# ML estimates for possibly hypothetical materials (not calculations)

[ML-DD-RSH-CAM] TaYO₄ (space group P2/c, monoclinic), Ta interstitial (Taᵢ) (remark: further charges may be stable): (+1/0) charge transition level above the VBM = 5.17 eV
[ML-r2SCAN+rVV10 with HSE06 band edges] Bi₄Mg₅Ba (space group P3̄m1, trigonal), Al-on-Mg substitution (AlMg) (remark: further charges may be stable): (+1/0) charge transition level above the VBM = 0.54 eV
[ML-HSE06 hybrid DFT] SrGa2O4 (space group Fd-3m), Ga on Sr's site (remark: further charges may be stable): (+1/0) charge transition level above the VBM = 3.78 eV
[ML-r2SCAN+rVV10 with HSE06 band edges] Sr₃Ba₃Sb₂N₂ (space group P6₃/mmc, hexagonal), Y-on-Sr substitution (YSr) (remark: further charges may be stable): (+1/0) charge transition level above the VBM = 1.33 eV
[ML-DD-RSH-CAM] ThTl₂O₃ (space group P2₁/m, monoclinic), antisite Tl on the O sublattice (TlO) (remark: further charges may be stable): (+1/0) charge transition level above the VBM = 2.06 eV
[ML-DD-RSH-CAM] Ta₃₂CaSr₇O₈₈ (space group P312, trigonal), Al-on-Ca substitution (AlCa) (remark: further charges may be stable): (+1/0) charge transition level above the VBM = 5.59 eV
[ML-HSE06 hybrid DFT] ordered ZnSe₀.₇₅S₀.₂₅ (space group P4̄3m, cubic), Al-on-Zn substitution (AlZn) (remark: further charges may be stable): (+1/0) charge transition level above the VBM = 2.58 eV
[ML-r2SCAN+rVV10 with HSE06 band edges] Ru₂K₄OCl₁₀ (space group I4/mmm, tetragonal), F-on-O substitution (FO) (remark: further charges may be stable): (+1/0) charge transition level above the VBM = 1.16 eV
[ML-DD-RSH-CAM] BeCaSi2P4 (space group I-4), P vacancy (remark: further charges may be stable): (+1/0) charge transition level above the VBM = 1.00 eV
[ML-r2SCAN with HSE06 band edges] MgSeO₄ (space group Cmcm, orthorhombic), Cl-on-O substitution (ClO) (remark: further charges may be stable): (+1/0) charge transition level above the VBM = 2.77 eV
[ML-HSE06 hybrid DFT] InGeO₃ (space group P3̄1m, trigonal), Cl-on-O substitution (ClO) (remark: further charges may be stable): (+1/0) charge transition level above the VBM = 2.78 eV
[ML-r2SCAN with HSE06 band edges] Lu3AlO6 (space group Cmc21), B on O's site (remark: further charges may be stable): (+1/0) charge transition level above the VBM = 3.13 eV
[ML-DD-RSH-CAM] AuGeAs (space group C2, monoclinic), interstitial Li (Liᵢ) (remark: further charges may be stable): (+1/0) charge transition level above the VBM = 0.40 eV
[ML-r2SCAN with HSE06 band edges] MoCaO₄ (space group I4₁/a, tetragonal), Nb-on-Mo substitution (NbMo) (remark: further charges may be stable): (+1/0) charge transition level above the VBM = 1.28 eV
[ML-DD-RSH-CAM] BiRhS (space group P213), interstitial H (remark: further charges may be stable): (+1/0) charge transition level above the VBM = 0.80 eV
[ML-r2SCAN with HSE06 band edges] TaBaF₇ (space group Pa3̄, cubic), O-on-F substitution (OF) (remark: further charges may be stable): (+1/0) charge transition level above the VBM = 1.90 eV